Q: What does ML-r2SCAN give for a neutral gallium monovacancy in NaPtGa2 [Cmcm, orthorhombic] (Ga-rich)?
A: The formation energy E_f is 1.5 eV.

Task: estimate the ML-r2SCAN+rVV10 result for a neutral aluminum monovacancy in Ga4GeSb2Al [I-42m, tetragonal] (Al-rich).
Answer: formation energy E_f 1.5 eV

Q: What does ML-r2SCAN give for a neutral Zr vacancy in Mg3ZrIr4 [P4/mmm] (Zr-rich)?
A: The formation energy E_f is 5.8 eV.

Task: estimate the ML-PBEsol result for a neutral oxygen monovacancy in TaNbAg4O7 [I4_1md, tetragonal] (O-rich).
Answer: formation energy E_f 2.7 eV

Task: estimate the ML-r2SCAN result for a neutral silicon monovacancy in V2BeSi3 [C222_1, orthorhombic] (Si-rich).
Answer: formation energy E_f 2.3 eV

Q: What does ML-r2SCAN give for a neutral oxygen monovacancy in krieselite (Al2GeO4F2) (O-rich)?
A: The formation energy E_f is 4.8 eV.

Q: What does ML-r2SCAN+rVV10 give for a neutral lanthanum monovacancy in LaTe3S [P4/nmm, tetragonal] (La-rich)?
A: The formation energy E_f is 7.1 eV.

Task: estimate the ML-r2SCAN result for a neutral Zn vacancy in ZnPtF6 [R-3] (Zn-rich).
Answer: formation energy E_f 7.4 eV

Q: What does ML-r2SCAN give for a neutral yttrium monovacancy in YSeSi [Pmm2, orthorhombic] (Y-rich)?
A: The formation energy E_f is 4.9 eV.

Task: estimate the ML-r2SCAN result for a neutral Ba vacancy in Ba3Ca2O5 [Cm] (Ba-rich).
Answer: formation energy E_f 6.5 eV

Q: What does ML-r2SCAN+rVV10 give for a neutral hafnium monovacancy in hafnium ditelluride (HfTe2) [R-3m, rhombohedral] (Hf-rich)?
A: The formation energy E_f is 4.6 eV.

Task: estimate the ML-r2SCAN result for a neutral thorium monovacancy in ThRhSn [P-62m, hexagonal] (Th-rich).
Answer: formation energy E_f 3.3 eV

Q: What does ML-r2SCAN give for a neutral K vacancy in K3Sc(AsO4)2 [P-3] (K-rich)?
A: The formation energy E_f is 5.3 eV.

Q: What does ML-r2SCAN give for a neutral palladium monovacancy in Hf8Cu5Si12Pd11 [I-4m2, tetragonal] (Pd-rich)?
A: The formation energy E_f is 1.3 eV.

Q: What does ML-r2SCAN give for a neutral gallium monovacancy in Ir2TiGa [I4/mmm, tetragonal] (Ga-rich)?
A: The formation energy E_f is 2.4 eV.

Task: estimate the ML-r2SCAN result for a neutral oxygen monovacancy in ordered Ge0.1Si0.9O2 [I-4, tetragonal] (O-rich).
Answer: formation energy E_f 4.2 eV